| Formula | Symmetry | Functional | Electronic polarisability [Å³ per formula unit] |
|---|---|---|---|
| Ga2Te2Se | Imm2 | ML-r²SCAN and r²SCAN+rVV10 | 25.6 |
| TaAgF6 | Amm2 | ML-r²SCAN+U and HSE06 | 8.9 |
| Zr₄Sr₃BaO₁₂ | I4mm | ML-HSE06 | 34.3 |
| HfGeF6 | Fm-3m | ML-HSE06 | 10.4 |
| NASICON-type RbHf₂P₃O₁₂ | - | ML-r²SCAN | 23.8 |
| GaNa₃SiO₅ | Pna2₁ | ML-HSE06 | 9.9 |
| La₂Si₂O₇ (lanthanum disilicate) | P1̄ | ML-HSE06 | 15.3 |
| GaSmS₃ | Pna2₁ | ML-HSE06 | 17.0 |
| Pb4Ti3VO12 | I4mm | ML-r²SCAN | 38.5 |
| Pt₂MgGd₄CaO₁₂ | P2₁/c | ML-HSE06 | 31.2 |
| ScNbO₄ (scandium niobate) | C2/c | ML-PBEsol | 9.5 |
| Cs₂SCl₆ | Fm3̄m | ML-HSE06 | 28.6 |